Approximate values from a learned model for materials that may not exist (not simulated directly):

Compound	Symmetry	Method	Interband ε2 (0.75 eV)
orthorhombic BaZnBi4	Cmcm	ML-r2SCAN	57